Estimates for ideal, clean interfaces

{"compound": "Cu3Sn(100)/ZrRu(110)", "method": "estimated r2SCAN+rVV10", "work of separation per unit area [J/m^2]": 3.25}
{"compound": "VP(10-10)/V3S(110)", "method": "estimated r2SCAN+rVV10", "work of separation per unit area [J/m^2]": 2.95}